# Values estimated by a neural network for known or invented materials

With ML-r²SCAN+rVV10 with HSE06 band edges, we obtain for a Tb_H center in H24C36N5 (space group I-43m) (remark: further charges may be stable; 4f levels left out) a (+1/0) defect level above the top of the valence band of 0.97 eV. With ML-r²SCAN+rVV10, we obtain for Cs2PtSe3 (space group Cc) an effective mass (holes) of 2.82 m_e. With ML-r²SCAN, quasi-harmonic to first order, we obtain for Sr6Mg23Au (space group Fm-3m) a direction-averaged linear expansion coefficient α_L(300 K) computed with the r2SCAN functional of 18.8 ×10⁻⁶ K⁻¹. Calculations on ErBi2O4Br (space group P4/mmm) with ML-r2SCAN meta-GGA yield a m_e* of 0.269 m_e. With ML-HSE06 hybrid DFT, we obtain for KLiO(100) (space group Pnma) (from the bulk band edges) an ionization energy of 2.96 eV. With ML-HSE06 hybrid DFT, we obtain for Cs2LaYTe4 (space group Pmmn) a predicted band-gap energy of 2.12 eV. Calculations on TbNbO4 (space group C2/c) with ML-r²SCAN+rVV10 yield a shear modulus μ of 69 GPa. With ML-r²SCAN+U, we obtain for Zn16SiW7O32 (space group C2) a shear modulus μ of 37.8 GPa. With ML-r2SCAN meta-GGA, we obtain for Sc2Pd4Au3(20-1) (space group C2/m) a DFT-r2SCAN adsorption energy of atomic carbon of 3.29 eV. With ML-r²SCAN with HSE06 band edges, we obtain for a Ho_Sr center in Sr4Sn3O10 (space group I4/mmm) (remark: further charges may be stable; 4f levels left out) a (+1/0) defect level above the top of the valence band of 3.74 eV. Calculations on non-crystalline Zr20Ge46Te34 (at.%) with ML-r²SCAN+rVV10 (remark: a learned potential made the glass) yield a per-atom formation energy of -0.21 eV/atom. With ML-r2SCAN meta-GGA, we obtain for Na2CaGeO4 (space group Pmn21) (temperature: 300) an average lattice thermal conductivity κ_L at room temperature without isotope scattering (Boltzmann transport equation, r2SCAN) of 5.9 W m⁻¹ K⁻¹. Calculations on ordered Cs2K0.5Na0.5As0.5P3.5 (space group C2/m) with ML-r²SCAN+rVV10 yield a predicted band-gap energy of 1.44 eV. Calculations on CuNiGeS4 (space group Imma) with ML-r2SCAN meta-GGA yield a shear modulus μ of 42.7 GPa. Calculations on a H_i center in Cu2BeSnO2S2 (space group C2) with an ML model of the study of a defect (r²SCAN, against HSE06's band edges) (remark: further charges may be stable) yield a defect formation energy E_f (E_F at midgap, most favorable chemical potentials) of 1.31 eV. With ML-r2SCAN meta-GGA, we obtain for Sm2Rh3Ga (space group R-3m) an E_form of -0.88 eV/atom. With ML-r2SCAN meta-GGA, we obtain for Mo2N on Cd2SeTe(001) an interface energy per unit area of 0.98 J/m2. Calculations on CuSbSe (space group Pmn2_1) with ML-r2SCAN meta-GGA yield a predicted band-gap energy of 0.00 eV. Calculations on Mg2FePd3Se3 (space group Imm2) with ML-r2SCAN meta-GGA yield a B_0 of 90 GPa. Calculations on Y(0001) on Si2N2O(110) (sinoite structure) with ML-r²SCAN+rVV10 with HSE06 band edges yield an electron injection barrier of 3.15 eV. Calculations on non-crystalline Si7Te30Se63 (at.%) with ML-r²SCAN+rVV10 (remark: a learned potential made the glass) yield a dens. of 4.61 g/cm3. With ML-r²SCAN+rVV10, we obtain for the LuBiTe3 bilayer (remark: this method failed a lab check) a work of separation of 0.283 J/m2. With ML-DFT (PBEsol), we obtain for Au2RuO5 (space group P2_1/c) an E_form of -0.44 eV/atom. With ML-r²SCAN+rVV10 with HSE06 band edges, we obtain for ZrNCl monolayer supported on Pb(110) (remark: this method failed a lab check) an electron injection barrier of 0.13 eV. Calculations on magnesium in nickel at 800 K with ML-r2SCAN meta-GGA yield a free energy of solute segregation to grain boundaries of -0.55 eV. With ML-HSE06 + spin-orbit coupling, we obtain for In0.1875Ga0.8125As/GaAs0.4375P0.5625 on GaAs(001) (remark: this method failed a lab check) a valence band lineup (first layer measured from the second layer) of 0.24 eV. With ML-r²SCAN+U+rVV10, we obtain for Cu3PdBr8 (space group C2/m) an effective mass (holes) of 3.3 m_e. Calculations on a dilute Te solute in W (space group Pm-3n) with ML-r2SCAN meta-GGA yield a heat of solution with respect to the pure elemental solute of 3.04 eV. With ML-HSE06 + spin-orbit coupling, we obtain for the interface of In0.875Ga0.125As0.25P0.75 with Al0.1875In0.8125P, pseudomorphic on GaSb(001) (remark: this method failed a lab check) a valence band lineup (first layer measured from the second layer) of 0.14 eV. With ML-r2SCAN meta-GGA, we obtain for BaTa5CuSnAu (space group P-31m) (remark: without LO-TO splitting) a highest Γ-point phonon frequency of 222 1/cm. Calculations on Ba10Bi4O3 (space group I4/mmm) with ML-r2SCAN meta-GGA yield a B_0 of 37.1 GPa. With ML-r2SCAN meta-GGA, we obtain for Ba3ScTa2O9 (space group P-3m1) a B_0 of 171 GPa.